Ba₆SiMo₂S₅O₈ [Pmm2] / ML-DFT-HSE06 / estimated band gap 1.65 eV
Ag₂HgGeS₄ [Pc], aluminum substitutional on germanium / ML-r²SCAN with HSE06 band edges (remark: further charges may be stable) / trap level E_t − E_v (0/-1) 0.08 eV
PtCoO2 on Ga2AsSb(001) / ML-DFT-r2SCAN / interfacial energy -2.00 J m⁻²
ruthenium diboride contact to zinc oxide (101̄0) / ML-r²SCAN with HSE06 band edges (remark: this method failed a lab check) / n-type Schottky barrier height -0.21 eV
In₀.₈₁₂₅Al₀.₁₈₇₅As₀.₄₃₇₅P₀.₅₆₂₅/InAlAs (In content 81.25%) heterojunction, strained to InP (001) / ML-HSE06 + SOC (remark: this method failed a lab check) / conduction-band offset (In₀.₈₁₂₅Al₀.₁₈₇₅As minus In₀.₈₁₂₅Al₀.₁₈₇₅As₀.₄₃₇₅P₀.₅₆₂₅) -0.25 eV
cubic zirconium carbide (100)/orthorhombic Bi₂TeO₆(110) contact / ML-r²SCAN+rVV10 with HSE06 band edges (remark: this method failed a lab check) / n-type Schottky barrier height 0.28 eV
Ba3La2Sb4 [P212121] / ML-DFT-r2SCAN / ε(0) 24.4
Ga2Sn(SeO4)2 [R-3m], (0001) surface / ML-r²SCAN+rVV10 / surface energy 0.26 J m⁻²
cubic aluminum antimonide (110) deposited on cubic barium stannate (110) / ML-r²SCAN+rVV10 with HSE06 band edges / valence-band offset (AlSb minus BaSnO₃) 2.95 eV
tetragonal InGaSb₂(100) [zincblende (110)] deposited on rhombohedral ZnPtF₆(011̄2) / ML-r²SCAN+rVV10 with HSE06 band edges / valence-band offset (InGaSb₂ minus ZnPtF₆) 3.53 eV
Pd [I-43m], dilute Ba solute / ML-DFT-r2SCAN / solution energy E_sol (elemental solute reference) 0.17 eV
CuMgNbO₄ [Cmcm], copper antisite on the magnesium site / ML-DD-RSH-CAM (remark: further charges may be stable) / trap level E_t − E_v (+1/0) 1.52 eV
BaNi5As2 [Cmc21] / ML-DFT-r2SCAN / heat of formation -0.39 eV atom⁻¹
CaCu₂In₃ [Cmcm] / ML-DFT-r2SCAN / plasma frequency 3.66 eV
NaBiUO₆ [Imma] / ML-DFT-r2SCAN / heat of formation -2.15 eV atom⁻¹
InGaAs (In content 93.75%)/Al₀.₅₆₂₅Ga₀.₄₃₇₅As₀.₄₃₇₅Sb₀.₅₆₂₅ heterojunction, strained to InAs (001) / ML-HSE06 + SOC (remark: this method failed a lab check) / valence-band offset (In₀.₉₃₇₅Ga₀.₀₆₂₅As minus Al₀.₅₆₂₅Ga₀.₄₃₇₅As₀.₄₃₇₅Sb₀.₅₆₂₅) -0.22 eV
KAg₁₅Ga₁₆Se₂₄Te₈ [P1] / ML-DFT-HSE06 / estimated band gap 1.36 eV
Ni₃AgIr₃Rh₉ [Pm3̄m], (110) surface / ML-DFT-r2SCAN / surface energy 2.29 J m⁻²
iridium(001)/divanadium carbide (111) / ML-r²SCAN+rVV10 (remark: this method failed a lab check) / work of separation 5.10 J m⁻²
lead(001)/rutile-structured silica(100) / ML-r²SCAN+rVV10 with HSE06 band edges / n-type Schottky barrier height 1.72 eV
CuPd(110) on La2O3(0001) (A-type sesquioxide structure) / ML-r²SCAN+rVV10 with HSE06 band edges / n-type Schottky barrier height 2.67 eV
CuRhP [P4/nmm] / ML-DFT-r2SCAN / intrinsic resistivity at 300 K 32.2 μΩ·cm
Y₂MgSiO₆ [P2₁] / ML-r²SCAN+U / K_0 148 GPa
UNiOs2 [Fm-3m] / ML-DFT-r2SCAN / plasma frequency 3.91 eV
crystalline V3Pt on amorphous ZrO2 with 4.5 O/nm² between them / ML-DFT-r2SCAN (remark: a learned potential made the glass) / unrelaxed W_ad 3.68 J m⁻²
cubic TbZn(110)/cubic lanthanum aluminate (110) contact / ML-r²SCAN+rVV10 with HSE06 band edges (remark: this method failed a lab check; 4f levels left out) / n-type Schottky barrier height 0.44 eV
orthorhombic lanthanum scandate (001) deposited on cubic rubidium auride (110) / ML-r²SCAN+rVV10 with HSE06 band edges / valence-band offset (LaScO₃ minus RbAu) -2.38 eV
ML molybdenum disulfide supported on zirconium silicon selenide / ML-r²SCAN+rVV10 with HSE06 band edges (remark: this method failed a lab check) / n-type Schottky barrier height 0.81 eV
β-Al₀.₇₅In₀.₅Ga₀.₇₅O₃/β-AlGaO₃ heterojunction, strained to β-Al₀.₅In₀.₅GaO₃ (001) / an ML model of a dielectric-dependent hybrid + SOC (remark: this method failed a lab check) / valence-band offset (β-Al₀.₇₅In₀.₅Ga₀.₇₅O₃ minus β-AlGaO₃) 0.13 eV
Si₀.₇La₀.₃O₁.₁₃N₀.₄₈ deposited on 4H-SiC / ML-r²SCAN with hybrid band edges (remark: a learned potential made the glass; this method failed a lab check) / conduction-band offset (Si₀.₇La₀.₃O₁.₁₃N₀.₄₈ minus 4H-SiC) 1.81 eV
vigezzite (CaNb₂O₆) / ML-DFT-HSE06 / electronic dielectric constant 4.50
amorphous As62Sr38 oxide / an ML model of a learned potential / mass density 4.06 g/cm³